A fitted model's guesses for possibly hypothetical materials

Crystal  Theory  Remark  Hole barrier from the first layer into the second [eV]
In0.5625Ga0.4375P/GaAs on Al0.0625Ga0.9375As(001)  ML-HSE06+SOC  this method failed a lab check  -0.44
Si0.6875Ge0.25Sn0.0625/Hg0.375Zn0.625Se on InP(001)  ML-HSE06+SOC  this method failed a lab check  0.71
InGaP (In fraction 0.4375)/indium phosphide, (001) orientation, at the in-plane lattice constant of InP  ML-HSE06+SOC  this method failed a lab check  0.22
gallium antimonide/AlAsSb (Sb fraction 0.625), (001) orientation, at the in-plane lattice constant of GaSb  ML-HSE06+SOC  this method failed a lab check  0.56
Si0.96875Sn0.03125/Si0.3125Ge0.6875 on Si0.75Ge0.25(001)  ML-HSE06+SOC  this method failed a lab check  -0.55
indium phosphide/Zn₀.₇₅Cd₀.₂₅S₀.₅Te₀.₅, (001) orientation, at the in-plane lattice constant of AlAs₀.₇₅Sb₀.₂₅  ML-HSE06+SOC  this method failed a lab check  -0.01
InP/In0.25Ga0.75As0.75Sb0.25 on InP(001)  ML-HSE06+SOC  this method failed a lab check  -0.70
In₀.₂₅Ga₀.₇₅As₀.₇₅Sb₀.₂₅/InAlP (In fraction 0.3125), (110) orientation, at the in-plane lattice constant of InAs₀.₆₈₇₅P₀.₃₁₂₅  ML-HSE06+SOC  this method failed a lab check  0.74
GaAsP (P fraction 0.625)/InAlAs (In fraction 0.5), (001) orientation, at the in-plane lattice constant of GaAs  ML-HSE06+SOC  this method failed a lab check  -0.06
Si0.875Ge0.0625Sn0.0625/Si0.8125Ge0.1875 on Ge(110)  ML-HSE06+SOC  this method failed a lab check  0.02
Zn0.625Cd0.375S0.125Se0.875/Si0.9375Ge0.0625 on Si0.375Ge0.625(001)  ML-HSE06+SOC  this method failed a lab check  -0.67
In0.8125Ga0.1875P/In0.75Ga0.25As0.4375Sb0.5625 on GaAs0.3125Sb0.6875(001)  ML-HSE06+SOC  this method failed a lab check  -0.90